{"compound": "Na₃Ga₈Si₈Ag₂₁O₄₀", "space_group": "R3m", "method": "ML-r²SCAN", "ε∞ (r2SCAN)": 4.47}
{"compound": "GeNbO(PO4)", "space_group": "R-3", "method": "ML-r2SCAN+U", "effective mass (holes) [mₑ]": 2.44}
{"compound": "Bi₂TbO₄Br", "space_group": "P4/mmm", "system": "Kᵢ, in the growth that favours it most", "method": "ML-r2SCAN with HSE06 band edges", "remark": "further charges may be stable", "defect formation energy E^f for a mid-gap Fermi level [eV]": 2.71}
{"compound": "V₄Sc₂YSb₂", "space_group": "I4mm", "method": "ML-r²SCAN", "ħω_p [eV]": 1.93}
{"compound": "glassy Ga₀.₅₄B₀.₃Ba₀.₁₆O₀.₇₁N₀.₄₇₃", "method": "ML-r2SCAN+rVV10", "remark": "a learned potential made the glass", "modulus of elasticity in tension [GPa]": 76}
{"compound": "TiGeO₄", "space_group": "I4₁/amd", "system": "at 300 K", "method": "ML-r²SCAN", "lattice thermal conductivity without isotope scattering [W/(m K)]": 5.1}
{"compound": "In₀.₁₂₅Al₀.₈₇₅As₀.₀₆₂₅P₀.₉₃₇₅/GaAs heterostructure, strained to GaAs (110)", "method": "ML-HSE06 + spin-orbit coupling", "remark": "this method failed a lab check", "conduction band offset ΔEc (positive if lower in In₀.₁₂₅Al₀.₈₇₅As₀.₀₆₂₅P₀.₉₃₇₅) [eV]": 0.08}
{"compound": "α-WLa₂O₆", "system": "Yb_La", "method": "ML-HSE", "remark": "further charges may be stable", "ε(−1/0) − Ev [eV]": 3.61}
{"compound": "CrRbSi₂O₆", "space_group": "C2/c", "method": "ML-r2SCAN+U and HSE06", "static dielectric constant ε0": 7.2}
{"compound": "K₂SnC₄O₈", "space_group": "C2/c", "method": "ML-r²SCAN", "effective mass (holes) [mₑ]": 5.1}
{"compound": "Mn₁₂Dy₂As₇(10-10) surface", "space_group": "P-6", "method": "ML-RPBE", "E_ads of CO (RPBE) [eV]": -1.48}
{"compound": "melt-quenched amorphous Co₆₇Ga₈B₂₂C₃", "method": "ML-r²SCAN", "remark": "a learned potential made the glass; the modulus is about 15% above a fully relaxed glass's", "modulus of elasticity in tension [GPa]": 176}
{"compound": "F-43m CuI(110) on Fm-3m CdF2(111)", "method": "ML-r2SCAN+rVV10 with HSE06 band edges", "valence band offset ΔEv (positive if lower in CdF₂) [eV]": 4.26}
{"compound": "ZrSrN₂", "space_group": "P6₃/mmc", "method": "ML-r²SCAN", "effective mass (holes) [mₑ]": 0.58}
{"compound": "crystalline Re₃WN₄/HfSiO₄ gate stack, with 2 interfacial O atoms per nm²", "method": "ML-r²SCAN", "remark": "a learned potential made the glass; this method failed a lab check", "WF_eff [eV]": 5.45}
{"compound": "Ba2HfSeS3", "space_group": "Immm", "method": "ML-r²SCAN", "ε∞ (r2SCAN)": 6.39}